Machine-learning estimates, not calculations

| Crystal | Method | Remark | Interfacial work of separation [J/m^2] |
|---|---|---|---|
| Fm-3m LaSb(100) on P63/mmc Ti2AlC(0001) | ML-predicted r2SCAN+rVV10 | - | 2.4 |
| strontium titanate (100) [Pm-3m]/aluminum phosphide (100) [F-43m] | ML-predicted r2SCAN+rVV10 | - | 1.9 |
| PaIr3(100) [Pm-3m]/dysprosium(10-10) [P6_3/mmc] | ML-predicted r2SCAN+rVV10 | - | 4.7 |
| Cu(111) on Ti-ended CaTiO3(010) (orthorhombic perovskite structure) | ML-predicted r2SCAN+rVV10 | this method failed a lab check: a work of adhesion's change between two substrates | 1.1 |
| copper(110) [Fm-3m]/titanium digermanide (001) [Fddd] | ML-predicted r2SCAN+rVV10 | - | 2.6 |
| zinc(10-10) [P6_3/mmc]/Ca4Bi2O(001) [I4/mmm] | ML-predicted r2SCAN+rVV10 | this method failed a lab check: work of separation | 0.9 |
| P63/mmc AuSn(0001) on I4/mcm CuAl2(101) | ML-predicted r2SCAN+rVV10 | - | 2.5 |
| Ta2GaC(0001) [P6_3/mmc]/iron diarsenide (001) [Pnnm] | ML-predicted r2SCAN+rVV10 | this method failed a lab check: work of separation | 4.3 |
| ThRh3(100) [Pm-3m]/lead zirconate (001) [Pbam] | ML-predicted r2SCAN+rVV10 | this method failed a lab check: work of separation | 2.5 |
| platinum(111) [Fm-3m]/tantalum monoboride (010) [Cmcm] | ML-predicted r2SCAN+rVV10 | - | 6 |
| Cmcm ZrSi2(001) on I4/mmm In(001) | ML-predicted r2SCAN+rVV10 | - | 1.5 |
| BaAg5(0001) [P6/mmm]/copper(100) [Fm-3m] | ML-predicted r2SCAN+rVV10 | - | 2.5 |
| LiPb(01-12) [R-3m]/manganese sulfide (100) [Fm-3m] | ML-predicted r2SCAN+rVV10 | this method failed a lab check: work of separation | 0.8 |
| Al(111) on Mo-ended Mo2B(001) (CuAl2 structure) | ML-predicted r2SCAN+rVV10 | this method has passed no lab check, and failed one on pairs that react | 4.2 |
| P63/mmc Lu(10-11) on P6422 TaSi2(10-10) | ML-predicted r2SCAN+rVV10 | - | 3.6 |
| trinickel silicide (100) [Pm-3m]/Ca4Sb2O(001) [I4/mmm] | ML-predicted r2SCAN+rVV10 | this method failed a lab check: work of separation | 2 |
| selenium dioxide (100) [P4_2/mbc]/RuGa2(010) [Fddd] | ML-predicted r2SCAN+rVV10 | - | 0.8 |
| Cu3Au(100) [Pm-3m]/zinc germanium nitride (010) [Pna2_1] | ML-predicted r2SCAN+rVV10 | this method failed a lab check: work of separation | 2.4 |
| Mn2Au(001) [I4/mmm]/niobium tetratelluride (111) [P4/mcc] | ML-predicted r2SCAN+rVV10 | - | 2 |
| gallium antimonide (100) [F-43m]/thorium oxysulfide (001) [P4/nmm] | ML-predicted r2SCAN+rVV10 | - | 0.4 |
| Pnnm CuSe2(001) on P42/nmc ZrO2(100) | ML-predicted r2SCAN+rVV10 | this method failed a lab check: work of separation | 0.5 |
| ScNiSb(110) [F-43m]/boron subarsenide (10-11) [R-3m] | ML-predicted r2SCAN+rVV10 | - | 2.3 |
| cobalt monosilicide (100) [P2_13]/cesium hydride (110) [Fm-3m] | ML-predicted r2SCAN+rVV10 | this method failed a lab check: work of separation | 1 |
| Cmce Ga(001) on Fd-3m SrPd2(100) | ML-predicted r2SCAN+rVV10 | - | 2.5 |